Estimates, from a fitted model

Columns: ML-estimated lattice component of the thermal conductivity [W/(m K)]; ML-estimated formation enthalpy [eV/atom]; ML-estimated thermal conductivity k [W/(m K)]; ML-estimated bulk modulus B [GPa]; ML-estimated atomic volume [Å³ per atom]
Cr1 Ge1 S3 | 6.2 -0.69 3.58 40.3 19.46
Fe1 S1 Sb2 Se1 | 2.30 -0.31 1.78 52 21.8
ScAgSe2 | 0.84 -1.24 1.08 61 22.1
GaTe2Pt | 3.85 -0.46 3.89 52 25.4
Ca2 O6 Os1 Sc1 | 4.56 -2.80 3.99 161 12.00
Au3 Gd1 Si2 | 2.45 -0.49 15.5 119 18.32
Ag2 Ba1 Te2 | 0.498 -0.88 0.465 39.2 29.7
SrCd2CoSb2As | 1.16 -0.45 0.98 52 24.4
Nb₀.₇₅₂V₀.₀₄₈CoSb | 3.66 -0.35 4.86 140 17.72
Ge1 V1 W2 | 11.4 -0.16 18.5 268 14.52
SnEu2Bi2 | 1.10 -0.83 4.67 40.3 31.9
As3 Ni5 Si2 | 3.50 -0.42 15.5 149 13.16
Na₀.₇Ag₀.₃InTe₂ | 0.494 -0.57 0.52 24.9 31.5
Cu1 Hg1 In1 Se3 | 0.85 -0.41 1.02 55 25.6
AgBiO2 | 3.16 -0.85 1.75 63 17.52
Na2Ge3As3 | 1.96 -0.28 2.41 34.3 24.0
Ge2 Mg1 Tb6 Te14 | 0.71 -1.16 0.67 44.4 29.9
Sr3La2Se6 | 1.51 -2.25 1.15 48.1 29.1
Ag1 Sc1 Si1 | 7.0 -0.59 3.74 109 17.52
BaMn₁.₂Ca₀.₈Sb₂ | 1.54 -0.87 1.65 36.2 31.0
Zr₀.₈V₀.₂Rh | 3.95 -0.70 9.1 173 16.76
Sc6CuNiTe2Se9 | 2.31 -1.49 1.31 62 23.1
Ge2 Sb4 Sr3 | 1.18 -0.72 1.46 38.8 31.6
Bi3 Mn1 S7 Sb1 | 0.95 -0.44 0.78 36.1 24.0